Properties predicted by machine learning for possibly hypothetical materials

ML-r2SCAN with HSE06 band edges predicts that Sn on In's site in BaSr2InO4F (space group I4/mcm) (in the growth that favours it most) (remark: further charges may be stable) has a formation energy with Fermi level in mid gap of -0.2 eV.
ML-DFT-r2SCAN predicts that tetragonal Cu2HfMg (space group #123) has an estimated band gap of 0.0 eV.
ML-DFT-r2SCAN predicts that Br dissolved in Cu at 550 K has a free energy of segregation to grain boundaries of -1.1 eV.
ML-r2SCAN+rVV10 with HSE06 band edges predicts that the PrCd (110) (Pm-3m)/CuAlS2 (101) (I-42d) interface (remark: this method failed a lab check; 4f levels left out) has an electron barrier of 1.2 eV.
ML-r2SCAN+rVV10 predicts that Mg2Ge (111) (Fm-3m) deposited on CdS (10-10) (P63mc) (remark: this method failed a lab check) has a work of separation of 0.8 J/m².
ML-r2SCAN with HSE06 band edges predicts that N on Se's site in RhPSe (space group P213) (remark: further charges may be stable) has a transition level above valence band (0/-1) of 0.4 eV.
ML-DFT-r2SCAN predicts that cubic ZrPdSr2O6 (space group #225) (remark: without LO-TO splitting) has a top optical phonon of 829 cm-1.
an ML model of the study of a defect (r2SCAN, against HSE06's band edges) predicts that the P(Se) defect in orthorhombic CuDyPbSe3 (space group #62) (remark: further charges may be stable) has a defect's formation energy in mid-gap, under the growth that favours it of 0.6 eV.
ML-DFT-r2SCAN gives C dissolved in Co at 900 K a free energy of segregation to grain boundaries of -0.6 eV.
ML-r2SCAN+rVV10 gives melt-quenched amorphous Ag9N46Se26S19 (at.%) (remark: a learned potential made the glass) a Young's modulus of 25 GPa.
ML-r2SCAN+U gives triclinic Fe11Y11Rb2O33 (space group #1) a bulk modulus of 154 GPa.
ML-DFT-HSE06 gives orthorhombic MgRb2H4 (space group #62) an estimated band gap of 5.1 eV.
ML-DFT-r2SCAN gives the dilute limit of Rh doping in platinum a heat of solution from its element of -0.2 eV.
ML-DFT-r2SCAN predicts that amorphous Si71W29 oxynitride with 85% N (remark: a learned potential made the glass) has a static dielectric constant of 11.
ML-DFT-r2SCAN predicts that Al and Mn on each other's sites in Mn2Co3Al (space group Cmmm) (charge: 0) has an energy to exchange two nearby atoms of 0.0 eV.
ML-r2SCAN+rVV10 gives tetragonal LiBaSi3N7 (space group #113) a hole mass of 2.3 m_e.